Output of a DFT surrogate for real and hypothetical materials (not simulated directly).

β-Al0.5In0.25Ga1.25O3–β-Ga0.75Al1.25O3 heterointerface grown on β-Al0.5In0.25Ga1.25O3(010); an ML model of a dielectric-dependent hybrid + SOC (remark: this method failed a lab check); hole barrier from the first layer into the second: 0.2 eV
a-W51Ge12Sb37; ML-r²SCAN with HSE06's shift (remark: a learned potential made the glass; this method failed a lab check); predicted Tauc gap: 1.8 eV
(100) RbNa2VS4 surface (I-42m); ML-r²SCAN; surface energy: 0.3 J/m2
MgSr5S6 (C2/m); ML-r²SCAN+rVV10; formation energy: -2.3 eV/atom